ML-DD-RSH-CAM with spin-orbit coupling predicts that InS (indium(II) sulfide) [P6_3/mmc] has an estimated Eg of 1.98 eV.